ML-r²SCAN+rVV10 with HSE06 band edges gives a cubic NaF (100)/monoclinic V₂O₅ (001) stack a hole barrier from the film into the substrate of 0.86 eV.